Rh3Cu2 (space group No. 87), (310) facet / ML-r²SCAN / work function: 4.93 eV
melt-quenched amorphous Zr0.66Cu0.34 / ML-r²SCAN (remark: a learned potential made the glass) / density: 7.05 g/cm³